Machine-learning estimates, not calculations

1. tetragonal zirconia, Ni hopping between interstitial positions, charge state 0: estimated DFT (r2SCAN) migration barrier 1.38 eV
2. Si2N2O (Cmc21), vacancy of N next to a vacancy of N: surrogate hybrid DFT (HSE06) (remark: shallow levels aren't counted) (2−/1−) level relative to the valence band maximum 4.52 eV
3. bixbyite indium oxide, Ni hopping between interstitial positions, charge state +4: ML-hybrid DFT (HSE06) migration barrier 1.78 eV
4. gallium arsenide, vanadium interstitial defect adjacent to an In atom occupying a Ga lattice site: estimated hybrid DFT (HSE06) pairing energy for neutral pair from neutral constituents (energy released on pairing) 0.09 eV
5. InGaZnO4 (P2/m), Na on Ga's site next to Na on Ga's site, an ordered alloy: ML-predicted hybrid DFT (HSE06) pairing energy for Na<sub>Ga</sub><sup>1-</sup> + Na<sub>Ga</sub><sup>0</sup> → (Na<sub>Ga</sub>-Na<sub>Ga</sub>)<sup>1-</sup> (energy released on pairing) 0.93 eV
6. anatase titanium dioxide (I4<sub>1</sub>/amd, No. 141), In<sub>Ti</sub>–Be<sub>Ti</sub> pair: ML-estimated hybrid DFT (HSE06) (remark: shallow levels aren't counted) (0/1+) level relative to the valence band maximum 0.81 eV
7. bixbyite yttrium oxide, Ge hopping between interstitial positions, charge state +2: ML-estimated DFT (r2SCAN) migration barrier 1.42 eV
8. θ-alumina, Na<sub>i</sub>–P<sub>O</sub> pair: ML-predicted hybrid DFT (HSE06) pairing energy for P<sub>O</sub><sup>0</sup> + Na<sub>i</sub><sup>1+</sup> → (P<sub>O</sub>-Na<sub>i</sub>)<sup>1+</sup> (energy released on pairing) 0.25 eV
9. gallium phosphide, Nb<sub>Ga</sub>–F<sub>P</sub> pair: ML-estimated hybrid DFT (HSE06) pairing energy for F<sub>P</sub><sup>1-</sup> + Nb<sub>Ga</sub><sup>0</sup> → (F<sub>P</sub>-Nb<sub>Ga</sub>)<sup>1-</sup> (energy released on pairing) 1.16 eV
10. polar orthorhombic hafnium oxide (Pca2<sub>1</sub>, No. 29), V<sub>Hf</sub>–Mn<sub>Hf</sub> pair: ML-predicted hybrid DFT (HSE06) pairing energy for Mn<sub>Hf</sub><sup>3-</sup> + V<sub>Hf</sub><sup>4-</sup> → (Mn<sub>Hf</sub>-V<sub>Hf</sub>)<sup>7-</sup> (energy released on pairing) -1.49 eV
11. α-quartz SiO2 (P3221), Be on Si's site next to interstitial O: ML-hybrid DFT (HSE06) pairing energy for Be<sub>Si</sub><sup>2-</sup> + O<sub>i</sub><sup>2-</sup> → (Be<sub>Si</sub>-O<sub>i</sub>)<sup>4-</sup> (energy released on pairing) -2.61 eV
12. magnesium oxide, migration of the Nb<sub>Mg</sub>–V<sub>Mg</sub> pair, charge state +1: ML-estimated hybrid DFT (HSE06) migration barrier 3.65 eV